Machine-learning estimates, not calculations

Task: estimate the surrogate hybrid DFT (HSE06) result for a vanadium-on-silicon substitution neighboring a titanium-on-silicon substitution in 4H-carborundum (remark: shallow levels aren't counted).
Answer: (+1/0) level's depth below the conduction band minimum 2.08 eV

Task: estimate the ML-predicted HSE06 hybrid DFT result for a vacancy of O next to interstitial vanadium (V, which isn't a vacancy) in α-quartz SiO2 in P3221 (remark: shallow levels aren't counted).
Answer: transition level ε(4+/2+) measured down from the CBM 6.76 eV

Q: What does estimated HSE06 give for the Ca-on-Zn substitution immediately neighbouring a vacancy on the Zn sublattice in zinc-blende ZnTe (remark: shallow levels aren't counted)?
A: The charge transition level (-1/-2) below the conduction band minimum is 1.7 eV.

Task: estimate the ML-HSE06 result for In substituting for Zn and a single O atom replacing Zn side by side in wurtzite ZnO in P63mc (remark: shallow levels aren't counted).
Answer: depth of the +2/+1 level below the CBM 1.78 eV

Q: What does ML-predicted HSE06 give for substitutional Si on the La sublattice beside I on the O site in hexagonal La2O3 (remark: shallow levels aren't counted)?
A: The transition level below conduction band (0/-2) is 0.51 eV.

Task: estimate the ML-estimated HSE06 result for a C_Ca substitution paired with La replacing a Ca atom in fluorite CaF2 (remark: shallow levels aren't counted).
Answer: ε(-2/-3) measured down from the conduction band edge 1.64 eV

Task: estimate the surrogate HSE06 result for nickel on the beryllium site next to phosphorus at a beryllium site in wurtzite BeO (remark: shallow levels aren't counted).
Answer: ε(+1/0) measured down from the conduction band edge 4.34 eV

Q: What does ML-HSE06 give for B replacing an Y atom next to an extra, interstitial F atom in bixbyite Y2O3 (remark: shallow levels aren't counted)?
A: The distance of the 0/-1 level below the conduction band is 4.05 eV.

Q: What does ML-predicted HSE06 give for substitutional Ga on the P site next to a vacancy left by a missing P atom in zinc-blende InP (remark: shallow levels aren't counted)?
A: The transition level below conduction band (0/-1) is 0.44 eV.

Q: What does estimated HSE06 give for Si on Zr's site next to Zn on Hf's site in HfZrO4 in Pc (an ordered alloy) (remark: shallow levels aren't counted)?
A: The ε(+2/+1) measured down from the conduction band edge is 5.15 eV.

Q: What does ML-estimated HSE06 give for a nearest-neighbor pair of Se at a S site and an Ag_Mo substitution in bulk 2H-MoS2 (remark: shallow levels aren't counted)?
A: The transition level below conduction band (0/-1) is 1.01 eV.

Q: What does ML-estimated HSE06 give for the Na_Si-Na_i complex in sinoite (Si2N2O) (remark: shallow levels aren't counted)?
A: The depth of the -1/-2 level below the CBM is 4.09 eV.

Q: What does estimated HSE06 give for the nearest-neighbour configuration of substitutional Ba on the Ga site and one N atom in place of a host P atom in zinc-blende GaP (remark: shallow levels aren't counted)?
A: The +1/0 level below the conduction band minimum is 2.01 eV.

Q: What does ML-estimated HSE06 give for interstitial H beside Sn at a B site in bulk hexagonal BN (remark: shallow levels aren't counted)?
A: The energy of the 0/-2 transition below the conduction band bottom is 0.36 eV.